Estimated by a model fitted to DFT

Q: What does surrogate HSE06 give for Al on La's site next to W on La's site in hexagonal La2O3 (remark: shallow levels aren't counted)?
A: The +4/+3 level, VBM-referenced is 0.27 eV.

Task: estimate the estimated r2SCAN result for Ru(i) in the 0 charge state in bulk 2H-MoS2.
Answer: energy barrier for diffusion (excluding formation) 1.32 eV